These calculated values have been blurred a little, so none is exact.

Here the (1-/1+) CTL above the VBM for the C_Si–P_Si pair in 4H-SiC (P63mc) is given by approximate HSE as 2.46 eV.
Next is the N_O–Vac_O pair in rhombohedral perovskite LaAlO3, where approximate r²SCAN puts the (0/1+) CTL above the VBM at 3.3 eV.
The approximate HSE prediction for the (3+/5+) CTL above the VBM of the N_O–Zr_La pair in A-La2O3 (remark: the host may rearrange around N_O–Zr_La(+5); N_O–Zr_La(+5) may not be converged) is about 1.61 eV.
Note on Ga on As's site next to Sn on Ga's site in zinc-blende GaAs (F-43m) (remark: Ga_As–Sn_Ga(0) can rearrange into a lower defect; Ga_As–Sn_Ga(-1) can rearrange into a lower defect): acceptor ionization energy (1-/0) with approximate HSE is about 0.4 eV.
What does approximate r²SCAN give for the (0/2+) CTL above the VBM of the H_i–H_i pair in fluorite CaF2? 2.46 eV.
With the approximate PBE0 functional, the (2-/1-) CTL above the VBM for the N_O–Nb_Hf pair in monoclinic HfO2 works out to about 5.3 eV.
The approximate HSE result for the (0/1+) CTL above the VBM of Al_La in A-type La2O3 is about 0.06 eV.
The entry for the Zr_Y–Vac_O pair in C-type Y2O3 records the approximate HSE (0/1+) CTL above the VBM as 4.76 eV.
As for the Ge_In–W_In pair in bixbyite In2O3, the (2+/4+) CTL above the VBM with approximate PBE0 comes out at about 3.28 eV.
